{"formula": "Hf3Tl gate on HfO2", "xc": "ML-r2SCAN", "remark": "a learned potential made the glass", "unrelaxed work of separation [J m⁻²]": 2.82}
{"formula": "crystalline W3TiN4 gate on SiO2", "xc": "ML-r2SCAN", "remark": "a learned potential made the glass", "unrelaxed work of separation [J m⁻²]": 0.68}
{"formula": "CaMn on amorphous ZrO2", "xc": "ML-r2SCAN", "remark": "a learned potential made the glass", "unrelaxed work of separation [J m⁻²]": 3.14}
{"formula": "Au3Hf gate on Al2O3, with 4.5 interfacial O atoms per nm²", "xc": "ML-r2SCAN", "remark": "a learned potential made the glass", "unrelaxed work of separation [J m⁻²]": 3.44}
{"formula": "largely disordered Y3Mg gate on Al2O3", "xc": "ML-r2SCAN", "remark": "a learned potential made the glass", "unrelaxed work of separation [J m⁻²]": 4.14}
{"formula": "PbTa on amorphous HfO2 with 7 O/nm² between them", "xc": "ML-r2SCAN", "remark": "a learned potential made the glass", "unrelaxed work of separation [J m⁻²]": 2.30}
{"formula": "W3Pt gate on ZrO2", "xc": "ML-r2SCAN", "remark": "a learned potential made the glass", "unrelaxed work of separation [J m⁻²]": 2.99}
{"formula": "AuZr gate on HfO2", "xc": "ML-r2SCAN", "remark": "a learned potential made the glass", "unrelaxed work of separation [J m⁻²]": 3.03}
{"formula": "crystalline RuN gate on HfO2", "xc": "ML-r2SCAN", "remark": "a learned potential made the glass", "unrelaxed work of separation [J m⁻²]": 1.84}
{"formula": "NiZr on amorphous HfSiO4 with 7 O/nm² between them", "xc": "ML-r2SCAN", "remark": "a learned potential made the glass", "unrelaxed work of separation [J m⁻²]": 2.29}
{"formula": "Co3Ru gate on ZrO2", "xc": "ML-r2SCAN", "remark": "a learned potential made the glass", "unrelaxed work of separation [J m⁻²]": 2.03}
{"formula": "crystalline ZrIrC2 gate on HfO2", "xc": "ML-r2SCAN", "remark": "a learned potential made the glass", "unrelaxed work of separation [J m⁻²]": 2.11}
{"formula": "V3Pd gate on SiO2", "xc": "ML-r2SCAN", "remark": "a learned potential made the glass", "unrelaxed work of separation [J m⁻²]": 1.28}
{"formula": "crystalline Hf3ZrC4 gate on Al2O3, with 4.5 interfacial O atoms per nm²", "xc": "ML-r2SCAN", "remark": "a learned potential made the glass", "unrelaxed work of separation [J m⁻²]": 2.74}
{"formula": "largely disordered Al3Cd gate on ZrO2, with 2 interfacial O atoms per nm²", "xc": "ML-r2SCAN", "remark": "a learned potential made the glass", "unrelaxed work of separation [J m⁻²]": 2.80}
{"formula": "largely disordered LaTc on amorphous Al2O3", "xc": "ML-r2SCAN", "remark": "a learned potential made the glass", "unrelaxed work of separation [J m⁻²]": 3.35}
{"formula": "crystalline CoAlC2 gate on ZrO2, with 7 interfacial O atoms per nm²", "xc": "ML-r2SCAN", "remark": "a learned potential made the glass", "unrelaxed work of separation [J m⁻²]": 3.34}
{"formula": "crystalline V3Nb on amorphous ZrO2", "xc": "ML-r2SCAN", "remark": "a learned potential made the glass", "unrelaxed work of separation [J m⁻²]": 3.98}
{"formula": "crystalline Ti3Hf gate on ZrO2, with 2 interfacial O atoms per nm²", "xc": "ML-r2SCAN", "remark": "a learned potential made the glass", "unrelaxed work of separation [J m⁻²]": 4.67}
{"formula": "LaSr gate on HfO2", "xc": "ML-r2SCAN", "remark": "a learned potential made the glass", "unrelaxed work of separation [J m⁻²]": 2.71}
{"formula": "LaMg gate on ZrO2, with 7 interfacial O atoms per nm²", "xc": "ML-r2SCAN", "remark": "a learned potential made the glass", "unrelaxed work of separation [J m⁻²]": 3.66}
{"formula": "crystalline W3ZrN4 gate on ZrO2", "xc": "ML-r2SCAN", "remark": "a learned potential made the glass", "unrelaxed work of separation [J m⁻²]": 1.60}
{"formula": "crystalline Ni3Mo gate on Al2O3", "xc": "ML-r2SCAN", "remark": "a learned potential made the glass", "unrelaxed work of separation [J m⁻²]": 1.93}
{"formula": "crystalline MoVN2 on amorphous SiO2", "xc": "ML-r2SCAN", "remark": "a learned potential made the glass", "unrelaxed work of separation [J m⁻²]": 0.81}
{"formula": "W3Ba on amorphous HfSiO4", "xc": "ML-r2SCAN", "remark": "a learned potential made the glass", "unrelaxed work of separation [J m⁻²]": 1.86}
{"formula": "crystalline NiN gate on ZrO2, with 2 interfacial O atoms per nm²", "xc": "ML-r2SCAN", "remark": "a learned potential made the glass", "unrelaxed work of separation [J m⁻²]": 2.59}
{"formula": "crystalline HfYN2 gate on Al2O3", "xc": "ML-r2SCAN", "remark": "a learned potential made the glass", "unrelaxed work of separation [J m⁻²]": 1.72}
{"formula": "crystalline Mo3NbN4 gate on Al2O3", "xc": "ML-r2SCAN", "remark": "a learned potential made the glass", "unrelaxed work of separation [J m⁻²]": 1.53}
{"formula": "La3Mo gate on Al2O3", "xc": "ML-r2SCAN", "remark": "a learned potential made the glass", "unrelaxed work of separation [J m⁻²]": 2.89}
{"formula": "crystalline Ti3Mg gate on Al2O3", "xc": "ML-r2SCAN", "remark": "a learned potential made the glass", "unrelaxed work of separation [J m⁻²]": 3.72}
{"formula": "crystalline AuMo gate on ZrO2, with 7 interfacial O atoms per nm²", "xc": "ML-r2SCAN", "remark": "a learned potential made the glass", "unrelaxed work of separation [J m⁻²]": 2.76}
{"formula": "crystalline V3AlN4 gate on SiO2", "xc": "ML-r2SCAN", "remark": "a learned potential made the glass", "unrelaxed work of separation [J m⁻²]": 0.85}